Machine-learning estimates for known or invented materials (not first-principles results):

Ba6Y4AlAs3Se15 (#35) was studied in ML-HSE, where its estimated band-gap energy equals 1.09 eV.

Within ML-r²SCAN, La2Tm3Mg5Zr10N5 (#123) is found to have a B0 of 93 GPa.

Within ML-r²SCAN, Ra8AgO2F13 (P42/nmc) is found to have a CBM effective mass of 0.55 mₑ.

amorphous Fe–Mo–B (64 at.% Fe, 10 at.% Mo and 26 at.% B) was studied in ML-r²SCAN (remark: a learned potential made the glass), where its formation energy equals 0.03 eV/atom.

Within ML-r²SCAN, ScNb2B4 (Immm) is found to have an estimated band-gap energy of 0.00 eV.

Within ML-r²SCAN, Pd3PtSe4 (#84) is found to have a ρ(300 K) of 56 μΩ-cm.

amorphous Nb59Si41 oxide was studied in ML-r2SCAN+rVV10 (remark: a learned potential made the glass), where its formation energy equals -2.88 eV/atom.

Within ML-r2SCAN+rVV10, AlHSe (#131) is found to have a hole mass of 0.62 mₑ.

La2CoCuSb2 (#187) was studied in ML-HSE, where its estimated band-gap energy equals 0.00 eV.

The gallium–lutetium anti-site defect pair in GaLuO3 (#185) (charge: 0) was studied in ML-r²SCAN, where its ΔE for site exchange of a nearby atom pair equals 1.87 eV.

Within ML-r²SCAN, amorphous Ba–As (69 at.% Ba and 31 at.% As) (remark: a learned potential made the glass) is found to have a zero-frequency dielectric constant of 19.3.

Within ML-r2SCAN+rVV10, Pm-3n Nb3Ge(111) on I-42d CuAlS2(103) (remark: this method failed a lab check) is found to have a work of separation of 2.70 J m-2.